Q: What does ML-r2SCAN on a learned potential's paths give for vacancy-mediated oxygen self-diffusion in PtAl₆O₁₂ [R3̄] (ion charge: -2, path: the easiest)?
A: The diffusion barrier is 1.25 eV.

Task: estimate the ML-r2SCAN on a learned potential's paths result for diffusion of interstitial fluorine in Rh₃LiRb₂F₁₂ [R3̄m] (ion charge: 2, path: the easiest).
Answer: diffusion barrier 0.58 eV

Q: What does ML-HSE06 on a learned potential's paths give for vacancy-mediated rubidium self-diffusion in Rb₂O [Fm3̄m] (ion charge: 1, path: the easiest)?
A: The diffusion barrier is 0.20 eV.

Task: estimate the ML-r2SCAN+rVV10 on a learned potential's paths result for Ni migration by the vacancy mechanism in CaNi3Sb2 [C2/m] (path: the easiest).
Answer: diffusion barrier 1.14 eV

Q: What does ML-HSE06 on a learned potential's paths give for Mg migration by the interstitial mechanism in KMgP [P4/nmm] (charge: 2, path: the easiest)?
A: The diffusion barrier is 0.59 eV.

Task: estimate the ML-HSE06 on a learned potential's paths result for diffusion of interstitial fluorine in TiSrBaF₆ [P4/nmm] (ion charge: -1, path: the easiest).
Answer: diffusion barrier 0.25 eV

Q: What does ML-HSE06 on a learned potential's paths give for vacancy-mediated lutetium self-diffusion in Lu₃Y₃TeO₁₂ [R3] (ion charge: 3, path: the easiest)?
A: The diffusion barrier is 2.68 eV.

Task: estimate the ML-r2SCAN on a learned potential's paths result for vacancy-mediated strontium self-diffusion in Sr₃GeO [Pm3̄m] (ion charge: 2, path: the easiest).
Answer: diffusion barrier 0.58 eV

Task: estimate the ML-r2SCAN on a learned potential's paths result for O migration by the vacancy mechanism in SnO2 [P42/mnm] (charge: -2, path: the easiest).
Answer: diffusion barrier 1.41 eV

Task: estimate the ML-r2SCAN on a learned potential's paths result for vacancy-mediated sodium self-diffusion in NaBe₂YO₃F₂ [C2] (ion charge: 1, path: the easiest).
Answer: diffusion barrier 0.67 eV

Q: What does ML-HSE06 on a learned potential's paths give for diffusion of interstitial selenium in ordered ZnS₀.₂₅Se₀.₇₅ [P4̄3m] (path: the easiest)?
A: The diffusion barrier is 0.45 eV.

Task: estimate the ML-r2SCAN on a learned potential's paths result for vacancy-mediated aluminum self-diffusion in Al₆Mg₄O₁₂S [I4̄3m] (ion charge: 2, path: the easiest).
Answer: diffusion barrier 2.14 eV

Q: What does ML-HSE06 on a learned potential's paths give for Zn migration by the vacancy mechanism in Zn7Ga [I4/mmm] (path: the easiest)?
A: The diffusion barrier is 0.27 eV.

Q: What does ML-r2SCAN on a learned potential's paths give for vacancy-mediated hafnium self-diffusion in CaHf₃Ge₃Mo [P4/mmm] (path: the easiest)?
A: The diffusion barrier is 1.90 eV.

Task: estimate the ML-HSE06 on a learned potential's paths result for vacancy-mediated lead self-diffusion in Zr₃Pb₂O₈ [C2/m] (ion charge: 2, path: the easiest).
Answer: diffusion barrier 1.24 eV

Task: estimate the ML-r2SCAN on a learned potential's paths result for diffusion of interstitial tellurium in BeHgTe₂ [Pmc2₁] (path: the easiest).
Answer: diffusion barrier 0.14 eV